KAgMnS₂ in I4̄m2, #119
functional: ML-r2SCAN meta-GGA
cohesive energy: 3.5 eV/atom

ZrCrSe in Pnma, #62
functional: ML-r2SCAN meta-GGA
cohesive energy: 4.6 eV/atom

Sr₄IrAg₃ in Pm3̄m, #221
functional: ML-r2SCAN meta-GGA
cohesive energy: 3.0 eV/atom

Sc₂Ti₇ZnN₁₂ in R3, #146
functional: ML-r2SCAN+rVV10
cohesive energy: 6.4 eV/atom